Estimates, from a fitted model

Room-temperature ML-estimated high-frequency relative permittivity of KZrNbO₅ (Pnma, No. 62): 2.68